Estimated by a model fitted to DFT

crystal  method  remark  ideal work of separation (W_sep) [J/m2]
I4/mmm In(101) on P6/mmm LaZn5(11-21)  ML-estimated r2SCAN+rVV10  -  1.7
Pm-3m TmIn3(111) on P63/mmc Er(0001)  ML-estimated r2SCAN+rVV10  -  2.5
P63/mmc Mg(10-11) on P63mc BeO(10-10)  ML-estimated r2SCAN+rVV10  this method failed a lab check: work of separation  0.6
hexagonal Zr2InN(0001)/cubic V3Si(100) interface  ML-estimated r2SCAN+rVV10  -  4.2
orthorhombic Y3Ge5(001)/cubic SmRh(110) interface  ML-estimated r2SCAN+rVV10  -  2.5
cubic Ge(110)/orthorhombic Ba3P4(010) interface  ML-estimated r2SCAN+rVV10  -  1.1
cubic MgCu2(100)/rhombohedral Sb2TeSe2(0001) interface  ML-estimated r2SCAN+rVV10  this method failed a lab check: work of separation  1.4
trigonal SiTe2(0001)/monoclinic NbTe2(20-1) interface  ML-estimated r2SCAN+rVV10  -  0.4